Surrogate-model predictions

{"formula": "tetragonal V3B2(201) on tetragonal TlInTe2(110)", "xc": "ML-estimated r2SCAN+rVV10", "remark": "this method failed a lab check: work of separation", "work of separation (WoS) [J m-2]": 1.97}
{"formula": "P63/mmc VP(10-10) on P42/ncm AuI(001)", "xc": "ML-estimated r2SCAN+rVV10", "remark": "this method failed a lab check: work of separation", "work of separation (WoS) [J m-2]": 0.32}
{"formula": "Pm-3m ErMg(111) on I4/mmm MoSi2(001)", "xc": "ML-estimated r2SCAN+rVV10", "work of separation (WoS) [J m-2]": 3.33}
{"formula": "Fe(110)/MoN(10−10) (δ-MoN type) stack", "xc": "ML-estimated r2SCAN+rVV10", "remark": "this method has passed no lab check, and failed one on pairs that react", "interfacial cleavage energy [J m-2]": 3.49}
{"formula": "Ba(110)/C(110) (diamond structure) stack", "xc": "ML-estimated r2SCAN+rVV10", "remark": "this method failed its lab check", "interfacial cleavage energy [J m-2]": 2.54}
{"formula": "P-6m2 MoP(10-10) on I-42d AgGaTe2(110)", "xc": "ML-estimated r2SCAN+rVV10", "remark": "this method failed a lab check: work of separation", "work of separation (WoS) [J m-2]": 0.78}
{"formula": "Rh(001)/MoC(10−11) (tungsten carbide type) stack", "xc": "ML-estimated r2SCAN+rVV10", "remark": "this method has passed no lab check, and failed one on pairs that react", "interfacial cleavage energy [J m-2]": 5.21}
{"formula": "trigonal NiTe2(0001) on monoclinic LaNbO4(110)", "xc": "ML-estimated r2SCAN+rVV10", "remark": "this method failed a lab check: work of separation", "work of separation (WoS) [J m-2]": 0.43}
{"formula": "orthorhombic YCuS2(100) on orthorhombic RuSb2(010)", "xc": "ML-estimated r2SCAN+rVV10", "work of separation (WoS) [J m-2]": 0.54}
{"formula": "Pm-3m TmIn3(110) on Pm-3m YMg(100)", "xc": "ML-estimated r2SCAN+rVV10", "work of separation (WoS) [J m-2]": 2.31}
{"formula": "cubic CuBr(100) on cubic AlP(110)", "xc": "ML-estimated r2SCAN+rVV10", "work of separation (WoS) [J m-2]": 1.05}
{"formula": "body-centered tetragonal Pa(101) on monoclinic NbSb2(001)", "xc": "ML-estimated r2SCAN+rVV10", "work of separation (WoS) [J m-2]": 3.31}
{"formula": "orthorhombic AuSn4(001) on cubic GaSb(110)", "xc": "ML-estimated r2SCAN+rVV10", "remark": "this method failed a lab check: work of separation", "work of separation (WoS) [J m-2]": 0.72}
{"formula": "Pm-3m TmAu(110) on Fm-3m ThO2(110)", "xc": "ML-estimated r2SCAN+rVV10", "remark": "this method failed a lab check: work of separation", "work of separation (WoS) [J m-2]": 1.58}
{"formula": "pyrite CuS2(100) on orthorhombic PdSe2(001)", "xc": "ML-estimated r2SCAN+rVV10", "remark": "this method failed a lab check: work of separation", "work of separation (WoS) [J m-2]": 0.44}
{"formula": "orthorhombic ZrPtGe(001) on cubic FeCo(110)", "xc": "ML-estimated r2SCAN+rVV10", "work of separation (WoS) [J m-2]": 3.63}
{"formula": "hexagonal Zr(10-10) on hexagonal Ti2InN(0001)", "xc": "ML-estimated r2SCAN+rVV10", "work of separation (WoS) [J m-2]": 3.86}
{"formula": "P-3m1 HfSe2(0001) on Fm-3m Rb2Se(111)", "xc": "ML-estimated r2SCAN+rVV10", "work of separation (WoS) [J m-2]": 0.25}
{"formula": "bct In(110) on tetragonal Ta4N5(001)", "xc": "ML-estimated r2SCAN+rVV10", "work of separation (WoS) [J m-2]": 1.28}
{"formula": "cubic ScPdSb(100) on tetragonal K2UO4(001)", "xc": "ML-estimated r2SCAN+rVV10", "work of separation (WoS) [J m-2]": 0.67}
{"formula": "Pm-3m Ti3AlN(100) on Pnma Li3PO4(101)", "xc": "ML-estimated r2SCAN+rVV10", "remark": "this method failed a lab check: work of separation", "work of separation (WoS) [J m-2]": 0.86}
{"formula": "orthorhombic Nb3B4(001) on cubic ErAuSn(110)", "xc": "ML-estimated r2SCAN+rVV10", "remark": "this method failed a lab check: work of separation", "work of separation (WoS) [J m-2]": 3.08}
{"formula": "P-Ti3AlC(110) on rhombohedral Ba3W2O9(01-12)", "xc": "ML-estimated r2SCAN+rVV10", "remark": "this method failed a lab check: work of separation", "work of separation (WoS) [J m-2]": 1.98}
{"formula": "orthorhombic ScGe2(021) on full-Heusler Co2FeAl(110)", "xc": "ML-estimated r2SCAN+rVV10", "work of separation (WoS) [J m-2]": 2.95}
{"formula": "tetragonal Ti3Ge(110) on rutile-type RuO2(100)", "xc": "ML-estimated r2SCAN+rVV10", "work of separation (WoS) [J m-2]": 4.91}
{"formula": "Cu3Au-type VIr3(110) on orthorhombic LaGaO3(100)", "xc": "ML-estimated r2SCAN+rVV10", "remark": "this method failed a lab check: work of separation", "work of separation (WoS) [J m-2]": 2.81}
{"formula": "cubic TiIr3(111) on monoclinic SrAl4O7(100)", "xc": "ML-estimated r2SCAN+rVV10", "remark": "this method failed a lab check: work of separation", "work of separation (WoS) [J m-2]": 1.35}
{"formula": "orthorhombic YSi(001) on cubic TmAu(110)", "xc": "ML-estimated r2SCAN+rVV10", "work of separation (WoS) [J m-2]": 1.97}
{"formula": "orthorhombic BaPdS2(110) on trigonal CaMg2As2(10-11)", "xc": "ML-estimated r2SCAN+rVV10", "work of separation (WoS) [J m-2]": 0.62}
{"formula": "P63/m Nb3Te4(10-10) on Fm-3m MnS(100)", "xc": "ML-estimated r2SCAN+rVV10", "remark": "this method failed a lab check: work of separation", "work of separation (WoS) [J m-2]": 0.98}
{"formula": "face-centered cubic Al(110) on cubic PtAl(110)", "xc": "ML-estimated r2SCAN+rVV10", "work of separation (WoS) [J m-2]": 3.27}
{"formula": "cubic PbTe(111) on monoclinic BiSe2(10-1)", "xc": "ML-estimated r2SCAN+rVV10", "work of separation (WoS) [J m-2]": 0.5}